Pt-Pd compound PtPd [Cmcm], (010) surface plane by ML-r2SCAN -> work function 5.30 eV
Hf-V-Mn compound HfVMn [Imma], (101) surface plane by ML-r2SCAN -> work function 3.34 eV
lanthanum gold carbide La3AuC [Pnma], (010) surface plane by ML-r2SCAN -> work function 2.54 eV
titanium molybdenum germanide TiMo2Ge [P42/mmc], (110) surface plane by ML-r2SCAN -> work function 4.13 eV
calcium lanthanum nickel silicide CaLaNiSi [R3m], (11-20) surface plane by ML-r2SCAN -> work function 2.99 eV
Ti2CIr [R-3m], (0001) surface plane by ML-r2SCAN -> work function 4.63 eV
Fe-Ni-Ir compound FeNi4Ir [Cmmm], (100) surface plane by ML-r2SCAN -> work function 4.83 eV
Zn-Cu-Ru-Rh compound Zn12Cu4Ru3Rh3 [C2/m], (100) surface plane by ML-r2SCAN -> work function 4.46 eV
titanium copper nitride Ti3CuN [Cmcm], (010) surface plane by ML-r2SCAN -> work function 4.10 eV
barium calcium rhodium silicide BaCaRh2Si2 [P4mm], (111) surface plane by ML-r²SCAN+rVV10 -> work function 3.24 eV
Y-Co-Ir compound Y2CoIr3 [R-3m], (10-11) surface plane by ML-r2SCAN -> work function 2.99 eV
Ta2AlZr4KO2 [P63/mmc], (10-12) surface plane by ML-r2SCAN -> work function 3.11 eV
platinum tin boride Pt2SnB [Pmmn], (101) surface plane by ML-r2SCAN -> work function 4.77 eV
calcium nickel telluride CaNiTe2 [Cmcm], (010) surface plane by ML-r2SCAN -> work function 3.86 eV
SrTlBi2 [P4/mmm], (212) surface by ML-r²SCAN+rVV10 -> work function 3.58 eV
Lu-Rh-Al compound Lu2RhAl3 [C2/m], (20-1) surface plane by ML-r2SCAN -> work function 3.34 eV